Machine-learning estimates, not calculations

We ran estimated r²SCAN+rVV10 on Al3Sc(111) on HfSi2(111) (C49 structure) (remark: this method has passed no lab check, and failed one on pairs that react) and found that its work of separation is 2.34 J/m².

We ran estimated r²SCAN+rVV10 on an orthorhombic Y4C5 (010)/cubic DyH2 (111) stack and found that its work of separation is 2.24 J/m².

When a tetragonal Zr2Si (101)/α-Pt2Si (112) stack is calculated with estimated r²SCAN+rVV10, the work of separation is 3.75 J/m².

When a wurtz-stannite Cu2HgSiSe4 (010)/orthorhombic Ag3PSe4 (010) stack is calculated with estimated r²SCAN+rVV10, the work of separation is 0.48 J/m².